Surrogate-model predictions

compound & space group & system & theory & remark & result \\
\hline
wurtzite GaN & - & Zn substituting for Ga in the first coordination shell of Cd on the Ga sublattice & ML-HSE06 & shallow levels aren't counted & +1/0 charge-state transition energy above the VBM 0.08 eV \\
monoclinic HfO2 & - & first-neighbour pair formed by Nb at a site normally held by Hf and the Zr_Hf substitutional defect & ML-predicted HSE06 & shallow levels aren't counted & +1/0 charge-state transition energy above the VBM 3.75 eV \\
β-Ga2O3 & - & Te at an O site beside Na on the Ga site & ML-predicted HSE06 & shallow levels aren't counted & thermodynamic 0/-2 level above the valence band 2.58 eV \\
diamond cubic Si & Fd-3m & first-neighbour pair formed by the Cl_i defect and substitutional Pt on the Si site & ML-predicted HSE06 & shallow levels aren't counted & (0/-1) level measured from the valence band maximum 0.93 eV \\